# ML estimates for possibly hypothetical materials

## CsLiP2O6 (space group Fdd2)
ML-DFT-r2SCAN results
remark: without LO-TO splitting
highest-frequency Γ mode without LO–TO splitting: 1256 cm-1

## triclinic KPbPS₄ (space group P-1)
ML-DFT-r2SCAN results
remark: without LO-TO splitting
highest-frequency Γ mode without LO–TO splitting: 577 cm-1

## CrCdMoO6 (space group P42nm)
ML-r2SCAN+U results
remark: without LO-TO splitting
highest-frequency Γ mode without LO–TO splitting: 813 cm-1

## orthorhombic BaSbO₂Cl (space group Cmcm)
ML-r2SCANh results
remark: without LO-TO splitting
highest-frequency Γ mode without LO–TO splitting: 613 cm-1

## SrTa2F12 (space group C2)
ML-r2SCAN+rVV10 results
remark: without LO-TO splitting
highest-frequency Γ mode without LO–TO splitting: 710 cm-1

## triclinic BaSn(IO₃)₄ (space group P1)
ML-DFT-r2SCAN results
remark: without LO-TO splitting
highest-frequency Γ mode without LO–TO splitting: 820 cm-1

## monoclinic AgScGe₂O₆ (space group C2/c)
ML-DFT-r2SCAN results
remark: without LO-TO splitting
highest-frequency Γ mode without LO–TO splitting: 873 cm-1

## trigonal SrScBrO₆ (space group P312)
ML-DFT-r2SCAN results
remark: without LO-TO splitting
highest-frequency Γ mode without LO–TO splitting: 694 cm-1

## triclinic Bi₂Sb₂S₃O₃ (space group P1)
ML-DFT-r2SCAN results
remark: without LO-TO splitting
highest-frequency Γ mode without LO–TO splitting: 550 cm-1

## monoclinic TaFe₄Bi₂O₁₄ (space group P2₁/c)
ML-r2SCAN+U results
remark: without LO-TO splitting
highest-frequency Γ mode without LO–TO splitting: 728 cm-1

## tetragonal ZnAl₂Te₄ (space group P-42m)
ML-r2SCAN+rVV10 results
remark: without LO-TO splitting
highest-frequency Γ mode without LO–TO splitting: 347 cm-1

## tetragonal AlBi₃MoO₉ (space group P4/nmm)
ML-DFT-r2SCAN results
remark: without LO-TO splitting
highest-frequency Γ mode without LO–TO splitting: 851 cm-1

## monoclinic FrAlS₂ (space group C2/c)
ML-DFT-r2SCAN results
remark: without LO-TO splitting
highest-frequency Γ mode without LO–TO splitting: 502 cm-1

## trigonal HfSn₂S₆ (space group P-31m)
ML-r2SCAN+rVV10 results
remark: without LO-TO splitting
highest-frequency Γ mode without LO–TO splitting: 336 cm-1

## monoclinic Mg₂In₂Te₅ (space group C2)
ML-DFT-r2SCAN results
remark: without LO-TO splitting
highest-frequency Γ mode without LO–TO splitting: 265 cm-1

## CaTiSeO6 (space group R3m)
ML-DFT-r2SCAN results
remark: without LO-TO splitting
highest-frequency Γ mode without LO–TO splitting: 777 cm-1